Machine-learning estimates for real and hypothetical materials (not calculations).

According to ML-r2SCAN, Dy3Cu2Ga4 [No. 12] has an ε2^inter(0.5 eV) of 51.
At the ML-r2SCAN level, Ca3Mg2Pt3 [No. 187] shows a DOS at EF of 0.350 per eV per atom.
At the ML-r2SCAN+U+rVV10 level, CoMoGeO6 [No. 18] shows an energy span of the magnon dispersion of 6.0 meV.
At the ML-r2SCAN level, Sc4CdAu3 [No. 25] shows a resistivity–mean free path product along the best axis of 12.1 ×10⁻¹⁶ Ω m².
According to ML-r2SCAN with spin–orbit coupling, Y2InGa3O9 [No. 167] has a SOC-corrected r2SCAN band gap of 3.56 eV.
At the ML-r2SCAN level, CaCd3Mo3CF4 [No. 1] shows a lattice vibrational free energy at 100 K of 38.9 meV per atom.
At the ML-r2SCAN with HSE06 band edges level, a substitutional Si impurity at the B site (SiB) in CsBF4 [No. 62] (in the growth limit that most favours this defect) (remark: further charges may be stable) shows a formation energy at the VBM for charge state 0 of 2.06 eV.
At the ML-r2SCAN+rVV10 level, a (1-21)-oriented Mg(H2SO4)2(HSO4)2 surface [No. 2] shows a tensile surface stress τ averaged over in-plane directions of 0.25 N/m.
According to ML-r2SCAN+rVV10, Dy8GeSi3Te4 [R-3m] has an ε2^inter(0.75 eV) of 8.8.
According to ML-r2SCAN, W4Ru3 [I4/mmm] has a colour parameter L* of 82.6.
At the ML-r2SCAN level, Li8Tl2MoBr4O8 [No. 2] shows an estimated direct band gap with SOC of 2.12 eV.
According to ML-r2SCAN, Heusler ScNi2Al has a Debye temperature from the first moment of the phonon density of states of 387 K.